A fitted model's guesses:

an ML model of a dielectric-dependent hybrid+SOC predicts that a PbZrO3/KNbO3 heterostructure, (001) orientation, at the in-plane lattice constant of LaScO3 (remark: this method failed a lab check) has a valence band step from KNbO3 to PbZrO3 of 0.6 eV.